Estimates, from a fitted model

For each compound: ML-estimated enthalpy of formation [eV/at.]; ML-estimated θ_D [K]
intermetallic Ga3Ni: -0.31 350
Mg3TeO6: -2.5 615
PRh: -0.71 415
samarium oxide (SmO2): -3.3 418
TmSeCl: -2.3 197
tin copper oxide (SnCu2O4) (Fd-3m, cubic): -1.3 429
TmOs6: -0.03 306
rubidium carbide (RbC) (I41/acd, tetragonal): 0.00 162
MgSeO4 (magnesium selenate): -1.7 482